Q: What does ML-r2SCAN with HSE06 band edges give for Ni2In on top of SiGe(110) (remark: this method failed a lab check)?
A: The electron barrier is 0.70 eV.

Task: estimate the ML-r2SCAN with HSE06 band edges result for Ni3Si on top of InGaP2(001) (remark: this method failed a lab check).
Answer: electron barrier 0.86 eV